Surrogate-model predictions

HfO2 (P21/c), Cd migration by the interstitial mechanism, monoclinic, charge +2 by surrogate r²SCAN => migration barrier 2.51 eV
monoclinic O2Zr (P21/c, #14), Ge_Zr–In_Zr by surrogate HSE06 => binding energy (positive if they attract) (Ge_Zr(-2) + In_Zr(-1) → Ge_Zr–In_Zr(-3)) -0.18 eV